Estimates, from a fitted model

For each compound: ML-estimated Young's modulus E [GPa]; ML-estimated volume modulus [GPa]; ML-estimated volume per atom [Å³ per atom]; ML-estimated enthalpy of formation from the elements [eV per atom]
MnZnNi2P2 (space group F-43m) | 173, 130, 12.8, -0.53
H$_3$C$_5$N | 18.8, 14, 10.2, 0.15
ReTe$_2$ (space group P6$_3$/mmc) | 65, 42, 25, -0.12
Hf7Ta3C7N3 | 471, 270, 11.9, -1.28
ScP$_3$ | 131, 80, 17.2, -0.82
TaNiFe | 262, 230, 13.1, -0.22
SnNi$_5$ | 189, 180, 12.2, -0.15
Lu$_{0.99}$Pb$_{0.01}$CrO$_3$ | 267, 210, 10.7, -3.16
C$_3$HfTiW | 480, 280, 11.0, -0.76
Sb$_{0.7}$S$_{0.3}$ | 50.0, 40, 27, -0.16
Ba0.42Ni4Sb7.19Sn4.81 | 112, 80, 23, -0.25
Mn$_3$Ga$_{0.9405}$B$_{0.0095}$N$_{0.94}$ (space group Pm$\bar{3}$m) | 189, 120, 11.8, -0.38
hexagonal Nb2PbN (space group P6_3/mmc) | 154, 160, 15.8, -0.60
Cr$_2$C$_3$ | 324, 250, 8.4, 0.04
Co$_{0.99}$Ni$_{0.01}$C$_4$N$_6$ | 34.7, 34, 14.9, 0.32
Pd$_4$As | 107, 160, 14.8, -0.29